compound	space group	method	interband ε2 at 0.5 eV
As8Ba7CaPd16Sn8	Pmmn	ML-r2SCAN	49
Ga2RhSr2	C2/m	ML-r2SCAN	58
Ag2In3	P-3m1	ML-r2SCAN	87
Sr3Ta8Mn2Co6Si4	P1	ML-r2SCAN	35
KCu2S2	I4/mmm	ML-r2SCAN	7
Hf3Pt3Zr2	P6_3/mcm	ML-r2SCAN	55
In5Zn	I4/mcm	ML-r2SCAN	169
GaRu3Ti2	P-3m1	ML-r2SCAN	39